Approximate values: calculated results with some random noise added.

Density functional theory with approximate PBE0 puts the binding energy (positive if they attract) (As_Si(-1) + F_O(+1) → As_Si–F_O(0)) for an As atom occupying a Si lattice site adjacent to a F atom occupying an O lattice site in alpha-quartz silica at about 4.19 eV.
For a system consisting of a substitutional As atom adjacent to a substitutional Be atom in C (carbon) (Fd$\bar{3}$m), the approximate HSE06 hybrid DFT binding energy (positive if they attract) (As_C(+1) + Be_C(0) → As_C–Be_C(+1)) is about 2.55 eV.
At the approximate r2SCAN meta-GGA level, the binding energy (positive if they attract) (Hf_Si(0) + K_i(+1) → Hf_Si–K_i(+1)) for Hf on Si's site next to interstitial K in α-quartz SiO2 (P3221) is about 0.3 eV.
When Hf on Al's site next to Hf on Al's site in θ-Al2O3 (C2/m) is treated with approximate HSE06 hybrid DFT, the binding energy (positive if they attract) (Hf_Al(0) + Hf_Al(+1) → Hf_Al–Hf_Al(+1)) is about 0.5 eV.
For a F atom occupying an O lattice site adjacent to a N atom occupying an O lattice site in bixbyite indium(III) oxide, the approximate r2SCAN meta-GGA binding energy (positive if they attract) (F_O(+1) + N_O(-1) → F_O–N_O(0)) is about 0.84 eV.
Note that the approximate r2SCAN meta-GGA binding energy (positive if they attract) (Ge_Ga(+1) + N_O(+4) → Ge_Ga–N_O(+5)) for a Ge atom occupying a Ga lattice site adjacent to a N atom occupying an O lattice site in monoclinic gallium(III) oxide (remark: Ge_Ga–N_O(+5) is lower with its parts further apart; Ge_Ga–N_O(+5) may not be converged) is about -2.0 eV.
Property: binding energy (positive if they attract) (Al_Hf(0) + Li_i(+1) → Al_Hf–Li_i(+1)); system: an Al atom occupying a Hf lattice site adjacent to Li at an interstitial site in monoclinic hafnia (P2$_{1}$/c); approximate r2SCAN meta-GGA value: 1.00 eV.
Modelling a Be atom occupying a B lattice site adjacent to H at an interstitial site in cubic boron nitride with approximate PBE0, one finds that the binding energy (positive if they attract) (Be_B(-1) + H_i(+1) → Be_B–H_i(0)) is about 1.99 eV.
In this work, the binding energy (positive if they attract) (Mg_Ga(-1) + Si_As(-1) → Mg_Ga–Si_As(-2)) for a Mg atom occupying a Ga lattice site adjacent to a Si atom occupying an As lattice site in GaAs (gallium arsenide) at the approximate r2SCAN meta-GGA level is about -1.06 eV.
Question: For a Nb atom occupying a Hf lattice site adjacent to an O vacancy in monoclinic hafnia (P2$_{1}$/c), what is the binding energy (positive if they attract) (Nb_Hf(-1) + v_O(0) → Nb_Hf–v_O(-1)) in approximate HSE06 hybrid DFT? Answer: 0.7 eV.
